* Sn2CdO2I2 in C2/m: ML-r2SCAN+rVV10 (remark: without LO-TO splitting) highest optical phonon frequency at Γ 520 cm^-1
* KLi3GeO4 in P-1: ML-r²SCAN (remark: without LO-TO splitting) highest optical phonon frequency at Γ 796 cm^-1
* BaLaGaO4 in P21/m: ML-r²SCAN (remark: without LO-TO splitting) highest optical phonon frequency at Γ 699 cm^-1
* ScGa2AlO6 in Pna21: ML-r2SCAN+rVV10 (remark: without LO-TO splitting) highest optical phonon frequency at Γ 823 cm^-1